Tl₂SiO₅(101) (P2₁/c), from the bulk band edges | ML-HSE06 hybrid DFT | E_vac − E_VBM: 7.82 eV
P21/c ZrO2(111) on F-43m ZnS(111)A, fit 2 | ML-r2SCAN+rVV10 with HSE06 band edges | valence band step from ZnS to ZrO₂: -2.03 eV
tungsten carbide-structured MoC(10−10) with a K(110) overlayer | ML-r2SCAN+rVV10 (remark: this method failed a lab check) | ideal work of separation: 1.38 J/m^2
amorphous Ti₀.₅₄Bi₀.₂Ga₀.₁₇Ta₀.₀₉O₁.₈₆ | ML-r2SCAN+rVV10 (remark: a learned potential made the glass) | E: 97 GPa
InAlSb₂ (P-4m2), missing indium atom (VIn), in the growth that favours it most | ML-r2SCAN+rVV10 with HSE06 band edges (remark: further charges may be stable) | formation energy (EF = Eg/2): 2.03 eV
film of cubic SrTe(100) on cubic CdTe(110), coincidence cell 2 | ML-r2SCAN+rVV10 with HSE06 band edges | valence band step from CdTe to SrTe: -0.07 eV
AgBi₂InS₅ (Cmc2₁), at 300 K | ML-r2SCAN meta-GGA | lattice thermal conductivity κl in the absence of isotopic disorder: 0.68 W m-1 K-1
CeBr₂I₂ (P6₃/m) | ML-r2SCAN+rVV10 | mh*: 2.19 m_0
Sc2Ti2O7 (Fd-3m), Sc and Ti on each other's sites, charge: 0 | ML-r2SCAN meta-GGA | antisite pair formation energy (nearby sites): 0.95 eV
monolayer SnO on MoSi2(110) | ML-r2SCAN+rVV10 with HSE06 band edges (remark: this method failed a lab check) | n-type SBH: 1.62 eV
MgRhCuAu (F-43m) | ML-r2SCAN meta-GGA | ωp: 5.40 eV
NiIrGe(210) (Pnma) | an ML model of the study of adsorption in HSE06+D4 (starting from r2SCAN's structures) | H adsorption energy (HSE06+D4): -0.92 eV
ZrTi4Cr9Fe8Co12 (P4/n) | ML-r2SCAN meta-GGA | bulk modulus B: 164 GPa
Ca₂HfVO₆ (C2/m) | ML-r2SCAN+U and HSE06 | low-frequency dielectric constant: 46.3
Sr₈SiAs₅ (I-4) | ML-r2SCAN+rVV10 | G: 23.4 GPa
junction between Al₀.₂₅Ga₀.₇₅As and Hg₀.₀₆₂₅Mg₀.₉₃₇₅S₀.₉₃₇₅Te₀.₀₆₂₅, strained to GaAs (001) | ML-HSE06+SOC (remark: this method failed a lab check) | valence band step from Hg₀.₀₆₂₅Mg₀.₉₃₇₅S₀.₉₃₇₅Te₀.₀₆₂₅ to Al₀.₂₅Ga₀.₇₅As: 1.59 eV
Li2ZrSe2S (Immm), Zr and Se on each other's sites, charge: 0 | ML-r2SCAN meta-GGA | antisite pair formation energy (nearby sites): 6.06 eV
Mg₅Zn₄TeSe₈ (P-1) | ML-r2SCAN meta-GGA | electron band mass: 0.193 m_0
Fm-3m MgSe(100) on R-3m RbLuSe2(11-20), fit 2 | ML-r2SCAN+rVV10 with HSE06 band edges | valence band step from RbLuSe₂ to MgSe: -0.22 eV
Ca₂La₂PdPt₂Rh (P2) | ML-r2SCAN meta-GGA | ωp: 3.26 eV
crystalline BaNbC2 on amorphous ZrO2 with 4.5 O/nm² between them | ML-r2SCAN meta-GGA (remark: a learned potential made the glass) | unrelaxed work of separation: 3.06 J/m^2
Ti2CrMnIr2Al2 (P-4m2) | ML-DD-RSH-CAM with spin-orbit coupling | estimated E_gap: 0.66 eV
BaRu₃O₉(101) (P2₁/m) | ML-r2SCAN meta-GGA | E_ads(O) from r2SCAN: 2.16 eV
BiCuW₂O₈ (P2/c) | ML-r2SCAN meta-GGA (remark: without LO-TO splitting) | top zone-centre optical mode: 871 1/cm